Machine-learning estimates, not calculations

At the surrogate r2SCAN+rVV10 level, P63/mmc Nd(0001) on I4/mcm Ta2Si(101) shows a work of separation of 2.95 J m-2.
At the surrogate r2SCAN+rVV10 level, P6222 TaGe2(0001) on P6/mmm BaAg5(0001) shows a work of separation of 2.03 J m-2.
According to surrogate r2SCAN+rVV10, P63/mcm Ta5N6(0001) on P63/mmc Ti2AlC(0001) has a work of separation of 2.63 J m-2.
At the surrogate r2SCAN+rVV10 level, Tl(0001) deposited on Mo2C(101) (remark: this method has passed no lab check, and failed one on pairs that react) shows a work of separation of 1.82 J m-2.
At the surrogate r2SCAN+rVV10 level, a MnPd(001)/Y2BiO2(001) junction shows a work of separation of 2.97 J m-2.
At the surrogate r2SCAN+rVV10 level, a Sc2Si2O7(010)/ε-GaSe(0001) junction shows a work of separation of 0.37 J m-2.
At the surrogate r2SCAN+rVV10 level, a SrMg2As2(0001)/AgCl(110) junction shows a work of separation of 1.25 J m-2.
At the surrogate r2SCAN+rVV10 level, I4/mmm Sr4As2O(001) on R-3c RhF3(10-14) shows a work of separation of 3.12 J m-2.